Output of a DFT surrogate for real and hypothetical materials

compound  symmetry  system  method  remark  result
Mo4RuY  Pbam, #55  -  ML-DFT-r2SCAN  -  Drude plasma frequency 4.06 eV
SrLaAgSe2O  Cmcm  Se on O's site, in the growth that favours it most  ML-r2SCAN+rVV10 with HSE06 band edges  further charges may be stable  formation energy with the Fermi level at midgap 2.47 eV
AuMgCa4  P2_1/m, #11  -  ML-DFT-r2SCAN  -  predicted energy band gap 0.00 eV
Au3RhCa2As4  P-4m2, #115  -  ML-DFT-r2SCAN  -  Drude plasma frequency 3.89 eV
H26C11N5Cl3  P1, #1  -  ML-DFT-HSE06  -  predicted energy band gap 5.88 eV
RuBiO4  Fdd2, #43  -  ML-DFT-r2SCAN  -  formation enthalpy -1.13 eV/atom
lead hafnate/SrZr0.5Hf0.5O3 heterojunction, (001) orientation, at the in-plane lattice constant of BaSn0.75Ti0.25O3  -  -  an ML model of a dielectric-dependent hybrid + spin-orbit coupling  this method failed a lab check  conduction-band edge of SrZr0.5Hf0.5O3 above that of PbHfO3 1.50 eV
MgCd3Te4  P-43m  As on Te's site  an ML model of the study of a defect (r2SCAN+rVV10, against HSE06's band edges, with one trapped carrier's self-interaction removed)  further charges may be stable  defect formation energy for a midgap Fermi level, minimized over the allowed atomic chemical potentials 0.57 eV